Estimates, from a fitted model

For each compound: ML-estimated index n; ML-estimated volume per atom [Å³]
YbAs3O9 = 1.71, 13.5
(ClH4)2Cu2(CrO4)3 (P213) = 1.94, 11.2
SrSi2(BS4)2 = 2.20, 21
Ce3Al1.5Fe3.5O12 = 2.23, 12.1
K2Ni2(WO4)3 (P213) = 1.86, 14.8
BaNa2HIO5 = 1.71, 15.3
F4Ho0.01LiLu0.99 = 1.47, 11.6
K2TeI2Br4 = 2.39, 37
ClNNa4 (R-3m) = 1.89, 19.9
HfO11P2Te2 = 1.87, 13.8
Ca0.25Ag0.75TiF6 = 1.55, 14.4
SnH22Br6O10 = 1.63, 12.3
K2Co(SO4)2 = 1.56, 13.9
SnCl4 = 1.68, 32
K4Li2WO6 (Pbca) = 1.68, 16.1
Ca7F3NaO12Si3 = 1.64, 12.9